Crystal  Space group  Functional  εs
CaIn2SnO6  R3  ML-DFT (r2SCAN)  11
C₈H₈O₄W  #41  ML-DFT (r2SCAN)  3.8
Na₄AlI₃O₁₄  #11  ML-DFT (r2SCAN)  9
Sr₂SiTe₂S₂  #11  ML-DFT (r2SCAN)  13
SrFeRuO₅  #2  ML-PBEsol+U  27
Ca₃Ta₂VBi₃O₁₅  #13  ML-hybrid DFT (HSE06)  32
NaLaSn  #216  ML-DFT (r2SCAN)  23
Mg(HSeO₃)₂·2H₂O  #14  ML-r2SCAN and r2SCAN+rVV10  5.5
K₂YNb₅O₁₅  #127  ML-r2SCAN and r2SCAN+rVV10  113
Mg₁₆HfTi₇O₃₂  #5  ML-r2SCAN and HSE06  14
Bi₁₂HfO₂₀  #197  ML-r2SCANh  47
Nd₄Cu(TeO₃)₅Cl₃  #5  ML-r2SCAN+rVV10  16
CuInGe₂P₄  #121  ML-HSE06+D3  14
Er₂Tm₄Te₃O₁₈  #136  ML-DFT (r2SCAN)  14
AlNB2As4O13  P21  ML-hybrid DFT (HSE06)  5.3
NaZnBSe₃  #9  ML-DFT (r2SCAN)  9
Ag₂Hf₄O₉  #12  ML-DFT (r2SCAN)  15
MgCaAu₂O₄  #10  ML-DFT (r2SCAN)  11
Ca₂MgCrN₄  #31  ML-DFT (r2SCAN)  13
Sc₂ZrTiO₇  #76  ML-r2SCANh  30
Cu₂PuCl₈  #2  ML-r2SCAN+U+rVV10 and PBEsol+U  7
PtTm₆Ge₂O₉  #225  ML-DFT (r2SCAN)  23
KTl₂SbBr₆  #4  ML-r2SCAN and r2SCAN+rVV10  14
LiSr3Be3(GaO3)3F4  R3m  ML-DFT (r2SCAN)  11